compound  symmetry  theory  remark  result
interface of SrTiO3 with Y0.5Bi0.5GaO3 on BaTiO3(001)  -  an ML model of a dielectric-dependent hybrid + spin-orbit coupling  this method failed a lab check  valence band offset (SrTiO3 relative to Y0.5Bi0.5GaO3) -0.6 eV
a-Ge0.17Si0.09As0.09Te0.65  -  ML-r2SCAN+D3  a learned potential made the glass  ΔE_f 0.1 eV per atom
1L-phosphorene on a Td-MoTe2 electrode  -  ML-r2SCAN+rVV10 with HSE06 band edges  this method failed a lab check  φ_Bn 0.9 eV
Ir3CuBe4  Im-3m  ML-r2SCAN  -  unscreened plasma frequency 6.7 eV